Machine-learning estimates, not calculations

* film of orthorhombic Cu$_2$GeTe$_3$(121) on cubic CoSi(110): ML-predicted r2SCAN+rVV10 work of separation 1.4 J m-2
* Cd(0001) on SnO2(110) (rutile structure): ML-predicted r2SCAN+rVV10 (remark: this method failed a lab check: a work of adhesion's change between two substrates) work of separation 1.1 J m-2
* film of cubic YMg(100) on tetragonal V$_3$B$_2$(100): ML-predicted r2SCAN+rVV10 work of separation 3.2 J m-2
* Fm-3m TiN(100) on Pm-3m YAg(110): ML-predicted r2SCAN+rVV10 work of separation 1.8 J m-2